Estimates for ideal, clean interfaces

crystal	theory	remark	W_sep [J/m^2]
Cu₃Au(100) [Pm-3m] with a MoGe₂(101) [Pnma] overlayer	surrogate r²SCAN+rVV10	-	3
RuAl(110) [Pm-3m] with a ZrGe₂(001) [Cmcm] overlayer	surrogate r²SCAN+rVV10	-	3.3
SrIn₂O₄(001) [Pnma] with an AgScO₂(01-12) [R-3m] overlayer	surrogate r²SCAN+rVV10	-	1.2
Sr(001) on a Ti-terminated Ti₃AlC₂(0001) substrate	surrogate r²SCAN+rVV10	this method has passed no lab check, and failed one on pairs that react	1.6
Pd(001) on a WO₃(−101) substrate	surrogate r²SCAN+rVV10	this method failed a lab check: a work of adhesion's change between two substrates	0.7
SiO₂(101) [P4₃2₁2] with a Co₂MnSi(110) [Fm-3m] overlayer	surrogate r²SCAN+rVV10	this method failed a lab check: work of separation	1.5
GeO₂(101) [P4₂/mnm] with a Ti₃SiC₂(0001) [P6₃/mmc] overlayer	surrogate r²SCAN+rVV10	this method failed a lab check: work of separation	5.7
PbTi₃O₇(001) [P2₁/m] with an YSi₂(001) [I4₁/amd] overlayer	surrogate r²SCAN+rVV10	this method failed a lab check: work of separation	0.9
InF₃(01-12) [R-3c] with a TaN(10-10) [P-62m] overlayer	surrogate r²SCAN+rVV10	this method failed a lab check: work of separation	2.8
InN(10-10) [P6₃mc] with a LuNbO₄(010) [C2/c] overlayer	surrogate r²SCAN+rVV10	-	0.8
Pnma TlF3(101) on Fd-3m Si(111)	surrogate r²SCAN+rVV10	-	3.6
Cr(100) [Im-3m] with a MgB₂(10-11) [P6/mmm] overlayer	surrogate r²SCAN+rVV10	-	3.4